Estimated by a model fitted to DFT

Crystal  Symmetry  Case  Theory  Result
baddeleyite (ZrO2)  -  Ba on Zr's site next to interstitial Li  ML-predicted HSE06  binding energy (positive if they attract) (between neutral defects) 3.83 eV
Ge  Fd-3m  Sn migration by the vacancy mechanism, diamond-cubic, on Ge's site, paired with a vacancy of Ge, charge 0  surrogate HSE06  migration energy 1.1 eV
monoclinic HfO2  -  Ag replacing a Hf atom paired with N substituting for O  ML-HSE06  binding energy of the -4 complex -0.73 eV
α-Al2O3  R-3c  Nb on the Al sublattice adjacent to Si occupying one Al site  ML-predicted HSE06  neutral binding energy 1.48 eV